ML estimates for real and hypothetical materials

Calculations on Mn7Al2CuSb14Pd14 (Cmcm) with ML-r2SCAN+rVV10 yield a smallest intraband plasma frequency of 2.64 eV.

With ML-r2SCAN+U and HSE06, we obtain for Na2MnGeO4 (Pc) a magnitude of the piezoelectric charge constant under hydrostatic pressure of 2.96 pC/N.